| crystal | symmetry | system | method | result |
|---|---|---|---|---|
| Sc2RhPdGa4 | Amm2 | - | ML-r²SCAN | formation energy -0.8 eV atom⁻¹ |
| PdSn/4H-SiC(0001) contact | - | - | ML-r²SCAN | interfacial energy 1.7 J/m2 |
| Ga3CrTeSe3 | Cm | - | ML-r2SCAN+D4 | G 17 GPa |
| K2PdSi5S12 | P4/n | (001) surface | ML-r2SCAN+rVV10 | E_vac − E_VBM 5.0 eV |